Neural-network predictions for materials that may not exist (not calculations).

compound, symmetry, system, theory, remark, result
Mg2Au6Al, "P42/mnm, #136", -, ML-r2SCAN, -, predicted VBM–CBM gap 0.0 eV
Y6MoO12, R-3, "(21-34) surface, from the bulk band edges", ML-r2SCAN, -, ionisation energy 5.7 eV
KNaSb, "I4/mmm, #139", -, ML-r2SCAN+rVV10, -, effective mass of a hole (m*_h) 1.2 m_0
SrPdRhSb2, "P4/nmm, #129", -, ML-r2SCAN, -, Drude plasma frequency 4.2 eV
CrBr3 bilayer, -, -, ML-r2SCAN+rVV10, this method failed a lab check, separation work 0.20 J/m^2
Y7Ni3Hg2Sb9Rh12, "P63/mmc, #194", -, ML-r2SCAN, -, shear modulus μ 47 GPa
Sc6S5, "C2/m, #12", -, ML-r2SCAN, -, room-temperature resistivity 63 micro-ohm cm
Hf2PS2 bilayer, -, -, ML-r2SCAN+rVV10, this method failed a lab check, separation work 0.32 J/m^2